Crystal  Theory  Remark  Predicted band gap E_g including band-tail states [eV]
non-crystalline aluminum scandium silicon strontium oxynitride (Al₀.₃₈Sc₀.₃₁Si₀.₂₆Sr₀.₀₅O₁.₃₅₄N₀.₁₆₇)  ML-HSE06  a learned potential made the glass  4.64